Estimates for ideal, clean interfaces

Compound & Theory & Remark & Work of separation [J/m²] \\
\hline
CdAs$_2$O$_6$ (10$\bar{1}$0) grown on CuInO$_2$ (01$\bar{1}$2) & ML-estimated r2SCAN+rVV10 & - & 0.9 \\
P4132 Ta3Al2C(110) on I41/amd YSi2(001) & ML-estimated r2SCAN+rVV10 & - & 3.3 \\
PbSe (110) grown on TmNiSb (110) & ML-estimated r2SCAN+rVV10 & - & 1.9 \\
K$_2$Te (110) grown on SrHfO$_3$ (001) & ML-estimated r2SCAN+rVV10 & - & 0.8 \\
Li (110) on a HfGeO$_4$ (112) substrate & ML-estimated r2SCAN+rVV10 & this method failed a lab check: a work of adhesion's change between two substrates & 2.7 \\
Fd-3m HfMo2(100) on Fm-3m Ir(100) & ML-estimated r2SCAN+rVV10 & - & 6.4 \\
MoB (001) grown on SrIn$_2$O$_4$ (001) & ML-estimated r2SCAN+rVV10 & this method failed a lab check: work of separation & 1.6 \\
Ni$_3$Sn$_4$ (100) grown on WTe$_2$ (001) & ML-estimated r2SCAN+rVV10 & - & 1 \\
Li(110) on Pb-ended PbTiO3(100) (tetragonal perovskite structure) & ML-estimated r2SCAN+rVV10 & this method failed a lab check: a work of adhesion's change between two substrates & 1 \\
Ti$_2$AlC (0001) grown on ZnTe (100) & ML-estimated r2SCAN+rVV10 & this method failed a lab check: work of separation & 2.5 \\
PdAs$_2$ (111) grown on Cs$_2$HgO$_2$ (101) & ML-estimated r2SCAN+rVV10 & this method failed a lab check: work of separation & 0.4 \\
YB$_2$ (10$\bar{1}$1) grown on MgAu (110) & ML-estimated r2SCAN+rVV10 & - & 2.1 \\
VB (010) grown on AgBr (100) & ML-estimated r2SCAN+rVV10 & this method failed a lab check: work of separation & 1.6 \\
Al(111) on KTaO3(110) (cubic perovskite structure) & ML-estimated r2SCAN+rVV10 & this method failed a lab check: a work of adhesion's change between two substrates & 1.1 \\
TaSb$_2$ (001) grown on VN (100) & ML-estimated r2SCAN+rVV10 & - & 2.2 \\
Pm-3m ScPt3(100) on C2/m TaAs2(20-1) & ML-estimated r2SCAN+rVV10 & - & 3 \\
CuS (0001) grown on MgSiN$_2$ (100) & ML-estimated r2SCAN+rVV10 & this method failed a lab check: work of separation & 1.5 \\
P63mc Ru7B3(10-10) on Pm-3m TiIr3(100) & ML-estimated r2SCAN+rVV10 & - & 5.2 \\
Ta (110) grown on Cu$_2$ZnGeSe$_4$ (101) & ML-estimated r2SCAN+rVV10 & this method failed a lab check: work of separation & 3.2 \\
Pm-3m ScPt3(100) on Pm-3m BaMoO3(100) & ML-estimated r2SCAN+rVV10 & - & 2.9 \\
HfRu (100) grown on BaTiF$_6$ (10$\bar{1}$0) & ML-estimated r2SCAN+rVV10 & this method failed a lab check: work of separation & 1.3 \\
ZrSi (111) grown on RbHoO$_2$ (10$\bar{1}$4) & ML-estimated r2SCAN+rVV10 & this method failed a lab check: work of separation & 0.9 \\
Ca (111) grown on KBr (100) & ML-estimated r2SCAN+rVV10 & this method failed a lab check: work of separation & 0.2 \\
CaTi$_2$O$_4$ (021) grown on δ-NbN (100) & ML-estimated r2SCAN+rVV10 & - & 2.7 \\
Cmce Ga(100) on Pm-3n Nb3Te(111) & ML-estimated r2SCAN+rVV10 & - & 3.3 \\
Fe (110) grown on Ba$_3$V$_2$O$_8$ (01$\bar{1}$2) & ML-estimated r2SCAN+rVV10 & this method failed a lab check: work of separation & 0.9 \\
ScPd$_3$ (110) grown on Pd$_4$S (001) & ML-estimated r2SCAN+rVV10 & - & 3.7 \\
Co(0001) on B-ended Mo2B(001) (CuAl2 structure) & ML-estimated r2SCAN+rVV10 & this method has passed no lab check, and failed one on pairs that react & 4.5 \\
Ti$_3$SiC$_2$ (0001) grown on BaHBr (001) & ML-estimated r2SCAN+rVV10 & this method failed a lab check: work of separation & 0.9 \\
Hf$_3$AlN (001) grown on LiI (111) & ML-estimated r2SCAN+rVV10 & this method failed a lab check: work of separation & 0.9 \\
TbHg (111) grown on TmMg (110) & ML-estimated r2SCAN+rVV10 & - & 2.1 \\
CaIr$_2$P$_2$ (10$\bar{1}$0) grown on HfGeO$_4$ (001) & ML-estimated r2SCAN+rVV10 & - & 1.5 \\